At the ML-HSE06+SOC level, the Si0.25Ge0.6875Sn0.0625–InP heterointerface, strained to Si (001) (remark: this method failed a lab check) shows a valence band lineup (first layer measured from the second layer) of 0.7 eV.

At the ML-r²SCAN+rVV10 level, the (0001) surface of K2La5N2Te6 (P-3m1) shows a work function φ of 2.3 eV.

At the ML-DFT-HSE06 level, Bi2Ge2O7 (Fd-3m) shows a high-frequency dielectric constant of 5.3.

At the ML-DFT-r2SCAN level, amorphous La37Ta36Ti27 oxide (remark: a learned potential made the glass) shows a low-frequency dielectric constant of 23.

According to ML-r²SCAN+U, KCu(SO4)2·H2O (P2_1/m) has a hole effective mass mh* of 11 mₑ.

According to ML-DFT-r2SCAN, LiYEr2P2 (0001) (P-3m1) has a work function φ of 2.9 eV.

According to ML-DFT-r2SCAN, a-Al2O3 with a LuV metal gate (remark: a learned potential made the glass; this method failed a lab check) has an eWF of 3.3 eV.

At the ML-r²SCAN+rVV10 level, C9H12BNO4 (P2_1) shows a hole effective mass mh* of 7 mₑ.